Rough figures, taken from calculations and perturbed at random

When H atom at an interstitial site in TiC (rock-salt) is calculated with approximate r2SCAN, the migration enthalpy (in all three dimensions) is 0.44 eV.